Machine-learning estimates, not calculations

Q: What does surrogate r²SCAN+rVV10 give for NbFeSb(100) on top of SrHfO3(010)?
A: The work of separation is 1.7 J/m².

Task: estimate the surrogate r²SCAN+rVV10 result for NbIr3(111) on top of AlPO4(0001) (remark: this method failed a lab check: work of separation).
Answer: work of separation 2 J/m²

Task: estimate the surrogate r²SCAN+rVV10 result for Os(0001) on WB(112) (α-MoB structure) (remark: this method has passed no lab check, and failed one on pairs that react).
Answer: work of separation 5.3 J/m²

Q: What does surrogate r²SCAN+rVV10 give for Au(110) on top of LuRh2(110)?
A: The work of separation is 3.6 J/m².

Q: What does surrogate r²SCAN+rVV10 give for VB(010) on top of Cu(110)?
A: The work of separation is 4 J/m².

Task: estimate the surrogate r²SCAN+rVV10 result for Pd2Si(11-21) on top of Ta2C(01-11).
Answer: work of separation 3.5 J/m²

Task: estimate the surrogate r²SCAN+rVV10 result for Al(100) on top of Mo(111).
Answer: work of separation 4.3 J/m²

Q: What does surrogate r²SCAN+rVV10 give for AgMg(110) on C(111) (diamond structure) (remark: this method failed its lab check)?
A: The work of separation is 1 J/m².

Q: What does surrogate r²SCAN+rVV10 give for TaNi3(001) on top of Hf3Al3C5(0001)?
A: The work of separation is 3.8 J/m².

Task: estimate the surrogate r²SCAN+rVV10 result for ScRh3(110) on top of Ta(110).
Answer: work of separation 5.5 J/m²

Task: estimate the surrogate r²SCAN+rVV10 result for ScAl3(111) on top of LaS(100).
Answer: work of separation 1.3 J/m²

Task: estimate the surrogate r²SCAN+rVV10 result for VRh3(110) on top of RuSb2(110) (remark: this method failed a lab check: work of separation).
Answer: work of separation 3 J/m²

Task: estimate the surrogate r²SCAN+rVV10 result for Ag(100) on top of NaH(100) (remark: this method failed a lab check: work of separation).
Answer: work of separation 0.7 J/m²

Task: estimate the surrogate r²SCAN+rVV10 result for δ-NbN(100) on top of Pr(0001).
Answer: work of separation 2.3 J/m²

Task: estimate the surrogate r²SCAN+rVV10 result for NiB(010) on top of ScPt3(100).
Answer: work of separation 3.4 J/m²

Q: What does surrogate r²SCAN+rVV10 give for Fm-3m Pt(110) on Pnma LaAsTe(001) (remark: this method failed a lab check: work of separation)?
A: The work of separation is 2.7 J/m².